ML-r2SCAN meta-GGA gives the (210) surface plane of NbV2Se7 (niobium vanadium selenide) in P4/mcc an electron work function of 5.22 eV.

ML-r2SCAN with HSE06 band edges predicts that an oxygen monovacancy (V_O) in LaScO3 (lanthanum scandium oxide) in R3c (remark: further charges may be stable) has a donor level (1+/0) above Ev of 4.25 eV.

an ML model of a learned potential gives melt-quenched amorphous Se0.32Te0.27Ge0.22Sb0.19 a ρ of 5.13 g/cm³.

ML-r2SCAN meta-GGA predicts that the largely disordered Sc3Nb–a-HfO2 interface (remark: a learned potential made the glass) has a work of separation W_sep without relaxation of 4.45 J/m².

ML-r2SCAN meta-GGA predicts that MgIrPtB (magnesium iridium platinum boride) in Amm2 has a room-temperature resistivity of 9.8 μΩ·cm.

ML-r2SCAN and HSE06 gives Mg2SiS2O6F8 in C2/m a total (electronic + ionic) dielectric constant of 4.09.

ML-r2SCAN+rVV10 gives B1 MgO(100)/monoclinic PbTi3O7(001) (remark: this method failed a lab check) a work of interfacial separation of 1.17 J/m².

ML-r2SCAN+U gives CoIn3O6 (cobalt indium oxide) in R3 (evaluated at temperature T = 300 K) a lattice contribution to thermal conductivity in the isotopically pure limit of 13.0 W m-1 K-1.

ML-r2SCAN meta-GGA predicts that Ti2AlSb3 (titanium aluminum antimonide) in P-4m2 has an estimated Eg of 0.00 eV.

ML-r2SCAN, quasi-harmonic to first order gives intermetallic MnFe3Al2 in Cmmm an average linear CTE at 300 K (r2SCAN) of 11.1 ppm/K.

ML-r2SCAN meta-GGA gives melt-quenched amorphous Te0.62Al0.31Ge0.07O1.85 (remark: a learned potential made the glass) a static dielectric constant ε0 of 13.8.

ML-r2SCAN meta-GGA predicts that osmium in tantalum at 750 K has a grain boundary segregation free energy of -0.36 eV.

ML-r2SCAN+rVV10 with HSE06 band edges gives the interface between Al3Sc(111) and Zr-terminated SrZrO3(101) a barrier height ΦBn of 1.44 eV.

ML-r2SCAN meta-GGA predicts that the (112) surface of YAu7As2 in I4/mmm has an electron work function of 4.65 eV.

ML-r2SCAN meta-GGA predicts that La4AuSe3 in Pmn21 has an ωp of 2.04 eV.

ML-r2SCAN+rVV10 predicts that amorphous Hf90Zr10 oxide (remark: a learned potential made the glass) has a formation energy E_f of -3.73 eV/atom.